# Properties predicted by machine learning (not simulated directly)

When ZnSiAs2(101) (I-42d) covered by TbTe(100) (Fm-3m) is calculated with ML-r2SCAN+rVV10 with HSE06 band edges (remark: this method failed a lab check; 4f levels left out), the electron injection barrier is 0.90 eV.
When Ca2SnO4(010) (Pbam) covered by TmTl(111) (Pm-3m) is calculated with ML-r2SCAN+rVV10 with HSE06 band edges (remark: this method failed a lab check; 4f levels left out), the electron injection barrier is 0.45 eV.
When ZnTiO3(0001) (R-3) covered by RuO2(110) (P4_2/mnm) is calculated with ML-r2SCAN+rVV10 with HSE06 band edges (remark: this method failed a lab check), the electron injection barrier is 2.83 eV.
When AlInN2(010) (Pmc2_1) [wurtzite (10-10)] covered by Au(110) (Fm-3m) is calculated with ML-r2SCAN+rVV10 with HSE06 band edges (remark: this method failed a lab check), the electron injection barrier is 1.06 eV.
We ran ML-r2SCAN+rVV10 with HSE06 band edges on AgCd2GaS4(100) (Pmn2_1) covered by TiGa3(001) (I4/mmm) (remark: this method failed a lab check) and found that its electron injection barrier is 0.44 eV.
When SiS2(100) (Ibam) covered by SrSn2As2(0001) (R-3m) is calculated with ML-r2SCAN+rVV10 with HSE06 band edges (remark: this method failed a lab check), the electron injection barrier is 0.68 eV.
We ran ML-r2SCAN+rVV10 with HSE06 band edges on YSF(0001) (P6_3/mmc) covered by Ru(10-10) (P6_3/mmc) (remark: this method failed a lab check) and found that its electron injection barrier is 1.29 eV.
We ran ML-r2SCAN+rVV10 with HSE06 band edges on Ca2PI(10-14) (R-3m) covered by AuSn4(010) (Ccce), fit 2 (remark: this method failed a lab check) and found that its electron injection barrier is 1.16 eV.
When AlP(110) (F-43m) covered by TiAl3(001) (I4/mmm) is calculated with ML-r2SCAN+rVV10 with HSE06 band edges (remark: this method failed a lab check), the electron injection barrier is 0.65 eV.
When Fm-3m Ir(100) on Pmc21 AlGaN2(100) [wurtzite (11-20)] is calculated with ML-r2SCAN+rVV10 with HSE06 band edges (remark: this method failed a lab check), the electron injection barrier is 2.20 eV.
We ran ML-r2SCAN+rVV10 with HSE06 band edges on Rb2Se3(010) (Cmc2_1) covered by PrMg2(100) (Fd-3m) (remark: this method failed a lab check; 4f levels left out) and found that its electron injection barrier is 0.12 eV.
When Si(111) (Fd-3m) covered by RuAl(100) (Pm-3m) is calculated with ML-r2SCAN+rVV10 with HSE06 band edges (remark: this method failed a lab check), the electron injection barrier is 0.45 eV.
When SnGe(110) (F-43m) covered by WC(10-11) (P-6m2) is calculated with ML-r2SCAN+rVV10 with HSE06 band edges (remark: this method failed a lab check), the electron injection barrier is 0.14 eV.
We ran ML-r2SCAN+rVV10 with HSE06 band edges on P63/mmc Ti(10-10) on Cmcm Ta3N5(001) (remark: this method failed a lab check) and found that its electron injection barrier is 0.08 eV.
We ran ML-r2SCAN+rVV10 with HSE06 band edges on Im-3m Nb(110) on P-3m1 Ge2As2Te5(0001) (remark: this method failed a lab check) and found that its electron injection barrier is 0.02 eV.
When LaAlO3(01-12) (R-3c) covered by Hf(0001) (P6_3/mmc) is calculated with ML-r2SCAN+rVV10 with HSE06 band edges (remark: this method failed a lab check), the electron injection barrier is 1.74 eV.
When AgGaS2(110) (I-42d) covered by Ru(10-11) (P6_3/mmc) is calculated with ML-r2SCAN+rVV10 with HSE06 band edges (remark: this method failed a lab check), the electron injection barrier is 0.45 eV.
When Y2Ge2O7(001) (P4_32_12) covered by Sr(0001) (P6_3/mmc) is calculated with ML-r2SCAN+rVV10 with HSE06 band edges (remark: this method failed a lab check), the electron injection barrier is 0.55 eV.
We ran ML-r2SCAN+rVV10 with HSE06 band edges on YPO4(110) (I4_1/amd) covered by TaSi2(10-11) (P6_422) (remark: this method failed a lab check) and found that its electron injection barrier is 2.79 eV.
When Ca5P3O12F(0001) (P6_3/m) covered by Au(111) (Fm-3m) is calculated with ML-r2SCAN+rVV10 with HSE06 band edges (remark: this method failed a lab check), the electron injection barrier is 4.61 eV.
When Pm-3m MgAu(110) on P4/nmm PrOBr(001) is calculated with ML-r2SCAN+rVV10 with HSE06 band edges (remark: this method failed a lab check; 4f levels left out), the electron injection barrier is 1.48 eV.
When PbS(100) (Fm-3m) covered by HoRh(110) (Pm-3m) is calculated with ML-r2SCAN+rVV10 with HSE06 band edges (remark: this method failed a lab check; 4f levels left out), the electron injection barrier is -0.17 eV.
We ran ML-r2SCAN+rVV10 with HSE06 band edges on C2/m Ni3Sn4(20-1) on F-43m ZnS(110) (remark: this method failed a lab check) and found that its electron injection barrier is 1.59 eV.
We ran ML-r2SCAN+rVV10 with HSE06 band edges on Fm-3m Ag(100) on F-43m GaP(110) (remark: this method failed a lab check) and found that its electron injection barrier is 1.36 eV.
When P21/m Pt6Si5(001) on P42/mnm ZnSb2O6(101) is calculated with ML-r2SCAN+rVV10 with HSE06 band edges (remark: this method failed a lab check), the electron injection barrier is -0.26 eV.
When PbSe(110) (Fm-3m) covered by Ti(0001) (P6_3/mmc) is calculated with ML-r2SCAN+rVV10 with HSE06 band edges (remark: this method failed a lab check), the electron injection barrier is -0.23 eV.
We ran ML-r2SCAN+rVV10 with HSE06 band edges on CuBS2(110) (I-42d) covered by NbC(100) (Fm-3m) (remark: this method failed a lab check) and found that its electron injection barrier is 1.20 eV.
We ran ML-r2SCAN+rVV10 with HSE06 band edges on SnO2(110) (P4_2/mnm) covered by Ti3InN(110) (Pm-3m), fit 2 (remark: this method failed a lab check) and found that its electron injection barrier is -0.56 eV.
When NdPO4(010) (P2_1/c) covered by WN(10-10) (P-6m2) is calculated with ML-r2SCAN+rVV10 with HSE06 band edges (remark: this method failed a lab check; 4f levels left out), the electron injection barrier is 4.00 eV.
We ran ML-r2SCAN+rVV10 with HSE06 band edges on AlN(11-20) (P6_3mc) covered by CoSi(100) (P2_13) (remark: this method failed a lab check) and found that its electron injection barrier is 2.74 eV.
When RbTmS2(0001) (R-3m) covered by TiSi2(001) (Fddd), fit 2 is calculated with ML-r2SCAN+rVV10 with HSE06 band edges (remark: this method failed a lab check; 4f levels left out), the electron injection barrier is 2.96 eV.
We ran ML-r2SCAN+rVV10 with HSE06 band edges on Bi2Te3(0001) (R-3m) covered by ZrNi3(10-10) (P6_3/mmc) (remark: this method failed a lab check) and found that its electron injection barrier is -0.54 eV.